Properties predicted by machine learning for possibly hypothetical materials (not first-principles results):

With ML-r2SCAN, we obtain for Be solute in Al at 750 K a ΔG_seg (bulk → GB) of -0.37 eV.
Calculations on Ir in Al at 450 K with ML-r2SCAN yield a ΔG_seg (bulk → GB) of -0.63 eV.
Calculations on Ga in Cu at 400 K with ML-r2SCAN yield a ΔG_seg (bulk → GB) of -0.23 eV.
Calculations on N solute in Cu at 800 K with ML-r2SCAN yield a ΔG_seg (bulk → GB) of -0.57 eV.
With ML-r2SCAN, we obtain for Mo solute in Rh at 400 K a ΔG_seg (bulk → GB) of -0.17 eV.
With ML-r2SCAN, we obtain for Mg in Ag at 400 K a ΔG_seg (bulk → GB) of -0.16 eV.
Calculations on Ru solute in Co at 600 K with ML-r2SCAN yield a ΔG_seg (bulk → GB) of -0.23 eV.
With ML-r2SCAN, we obtain for Pb solute in Rh at 900 K a ΔG_seg (bulk → GB) of -0.85 eV.
Calculations on Hg solute in Al at 850 K with ML-r2SCAN yield a ΔG_seg (bulk → GB) of -0.42 eV.
Calculations on Pd solute in W at 600 K with ML-r2SCAN yield a ΔG_seg (bulk → GB) of -1.51 eV.
Calculations on Cl in Ta at 650 K with ML-r2SCAN yield a ΔG_seg (bulk → GB) of -1.93 eV.
Calculations on Si solute in Co at 800 K with ML-r2SCAN yield a ΔG_seg (bulk → GB) of -0.28 eV.